compound; space group; functional; remark; result
CaMg2Ga2(201) surface; C2/m, monoclinic; an ML model of the study of adsorption in HSE06+D4 (starting from r²SCAN's structures); -; adsorption energy ΔE_H calculated with HSE06+D4 -0.38 eV
TaTi2Al15Rh18; P-4m2, tetragonal; ML-r²SCAN, from the Fermi surface; -; mean intraband plasma frequency 3.31 eV
RuAl(110) on Na2O(110) (antifluorite structure); -; ML-r²SCAN+rVV10 with HSE06 band edges; -; Schottky barrier to the conduction band 0.48 eV
I41md TaAs(001) on Cmc21 Zn2PN3(100); -; ML-r²SCAN+rVV10; this method failed a lab check; interfacial work of separation 2.81 J m⁻²